ML-r2SCAN+rVV10 with HSE06 band edges gives the Fe(110)/1L-phosphorene contact (remark: this method failed a lab check) an electron Schottky barrier of 0.60 eV.